Rough figures, taken from calculations and perturbed at random.

For the interface of Ge with Si0.3125Ge0.65625Sn0.03125, strained to Ge (001), approximate HSE06 + SOC gives the electron barrier from the first layer into the second as 0.1 eV.
Our approximate dielectric-dependent hybrid + SOC estimate of the electron barrier from the first layer into the second for the interface of PbHf0.25Ti0.75O3 with Ba0.5Sr0.5Zr0.25Ti0.75O3, strained to SrTiO3 (001) (remark: this method failed a lab check: barrier for electrons) is about -0.13 eV.
The approximate HSE06 + SOC value of the electron barrier from the first layer into the second for Si0.84375Ge0.15625/Ge on Ge(110) is 0.74 eV.
Approximate HSE06 + SOC predicts the electron barrier from the first layer into the second for the interface of InAsP (56.25% P) with InAlP (81.25% In), strained to InP (110) to be about 0.27 eV.
As for the interface of InGaSb (6.25% In) with In0.375Al0.625As0.4375Sb0.5625, strained to GaSb (001), the electron barrier from the first layer into the second with approximate HSE06 + SOC comes out at about 0.31 eV.
The entry for the interface of AlGaAs (6.25% Al) with In0.375Al0.625As0.5P0.5, strained to GaAs (001) records the approximate HSE06 + SOC electron barrier from the first layer into the second as 0.1 eV.
With exchange and correlation described by approximate HSE06 + SOC, the electron barrier from the first layer into the second for the interface of InAlAs (31.25% In) with GaAs, strained to GaAs (001) is -0.18 eV.
The value we adopt for the approximate HSE06 + SOC electron barrier from the first layer into the second of the interface of Al0.1875Ga0.8125As0.6875Sb0.3125 with In0.4375Ga0.5625As0.5Sb0.5, strained to InP (001) is -0.20 eV.
This section concerns the interface of BaTiO3 with NaTaO3, strained to BaTiO3 (001) (remark: this method failed a lab check: barrier for electrons), whose electron barrier from the first layer into the second in approximate dielectric-dependent hybrid + SOC is about 0.7 eV.
With exchange and correlation described by approximate HSE06 + SOC, the electron barrier from the first layer into the second for the interface of InGaAs (50% In) with InP, strained to InP (110) is 0.50 eV.
Checked the approximate HSE06 + SOC electron barrier from the first layer into the second for the interface of AlAsP (12.5% P) with AlGaAs (87.5% Al), strained to GaAs (001) and got 0.12 eV.
Approximate HSE06 + SOC | the interface of SiGe (15.625% Ge) with SiGe (68.75% Ge), strained to Si0.25Ge0.75 (110) | electron barrier from the first layer into the second | about 0.3 eV
We report the approximate HSE06 + SOC electron barrier from the first layer into the second for Zn0.8125Cd0.1875Se/ZnS0.6875Te0.3125 on GaAs(110) as 0.02 eV.
Using approximate HSE06 + SOC, we find that the electron barrier from the first layer into the second for the interface of In0.5625Ga0.4375As0.0625P0.9375 with In0.25Al0.75As0.8125P0.1875, strained to GaAs (001) is about 0.1 eV.
Result for In0.8125Al0.1875As0.625P0.375/In0.625Al0.375As on InP(001), approximate HSE06 + SOC level, electron barrier from the first layer into the second: 0.09 eV.
The electron barrier from the first layer into the second for the interface of InAlAs (93.75% In) with InGaAs (75% In), strained to GaSb (001), according to approximate HSE06 + SOC, is -0.10 eV.
